Estimated by a model fitted to DFT

According to estimated HSE06, a complex of the Te_N substitutional defect and substitutional Al on the Ga site at nearest-neighbour separation in wurtzite GaN in P63mc has an energy gain upon Al_Ga(0) + Te_N(+2) → Al_Ga–Te_N(+2) of 0.04 eV. According to estimated HSE06, one P atom in place of a host Hf atom next to the Hf vacancy in HfO2 in Pca21 has a binding energy (positive if they attract) (P_Hf(+1) + v_Hf(-4) → P_Hf–v_Hf(-3)) of 1.79 eV. According to surrogate HSE06, the Fe_Al-In_Al complex in α-Al2O3 has a binding energy (positive if they attract) (between neutral defects) of 0.07 eV. According to surrogate HSE06, Ge in place of one C atom next to a Lu atom occupying a Si site in 4H-SiC has a binding energy (positive if they attract) (Ge_C(0) + Lu_Si(-1) → Ge_C–Lu_Si(-1)) of -0.27 eV. According to ML-HSE06, the O interstitial adjacent to substitutional La on the Zr site in monoclinic ZrO2 has a defect-pair binding energy for La_Zr(0) + O_i(+2) → La_Zr–O_i(+2) of 0.95 eV. According to estimated HSE06, the nearest-neighbour pair of one Si atom in place of a host O atom and Ti occupying one Zn site in wurtzite ZnO has a binding energy for E_F pinned at the valence band's top of -2.06 eV. According to ML-predicted HSE06, the As_Si-Ba_Si pair in α-quartz SiO2 has a defect-pair binding energy for As_Si(0) + Ba_Si(-2) → As_Si–Ba_Si(-2) of 0.69 eV. According to ML-HSE06, the 1NN complex of Si substituting for Ga with the P_O substitutional defect in crystalline InGaZnO4, with Ga and Zn ordered in rows has a binding energy of the +2 complex of -0.12 eV. At the ML-HSE06 level, the first-neighbour pair formed by an interstitial Cr atom and one O atom in an interstitial position in Hf0.5Zr0.5O2 in hafnia's polar orthorhombic form, with Hf and Zr in alternate (001) planes shows a binding energy (positive if they attract) (Cr_i(+1) + O_i(-2) → Cr_i–O_i(-1)) of 0.78 eV. At the surrogate HSE06 level, the Al_Si-Zn_Si pair in c-Si shows a binding energy of the neutral pair of 1.17 eV. At the ML-predicted HSE06 level, As on O's site next to Cd on Ti's site in tetragonal SrTiO3 shows a binding energy (positive if they attract) (between neutral defects) of 2.63 eV. At the ML-HSE06 level, the Sr_Ga-V_Ga pair in β-Ga2O3 shows a binding energy when E_F lies at the host's own trapped hole's level of 1.47 eV. At the ML-estimated HSE06 level, Na substituting for C next to Nb in place of one C atom in cubic diamond (C) shows a defect-pair binding energy for Na_C(-2) + Nb_C(+1) → Na_C–Nb_C(-1) of 5.75 eV. According to ML-HSE06, a single N atom replacing O with one C atom in an interstitial position as its nearest neighbour in rutile GeO2 has a complex binding energy, N_O(0) + C_i(+3) → N_O–C_i(+3) of 3.05 eV. At the estimated HSE06 level, interstitial H immediately neighbouring substitutional Ga on the Al site in zinc-blende AlAs shows a binding energy (positive if they attract) (Ga_Al(0) + H_i(-1) → Ga_Al–H_i(-1)) of 0.09 eV. According to ML-estimated HSE06, a Ga_Al substitution next to an extra, interstitial Al atom in wurtzite AlN in P63mc has a binding energy (positive if they attract) (Ga_Al(0) + Al_i(+2) → Ga_Al–Al_i(+2)) of 0.19 eV. According to ML-predicted HSE06, Ge at a site normally held by Si in the first coordination shell of an extra K atom between lattice sites in Si2N2O in Cmc21 has a binding energy of the neutral pair of 1.58 eV. At the ML-HSE06 level, substitutional P on the Sn sublattice next to a vacant O site in rutile SnO2 shows a defect-pair binding energy for P_Sn(+1) + v_O(+2) → P_Sn–v_O(+3) of 0.19 eV.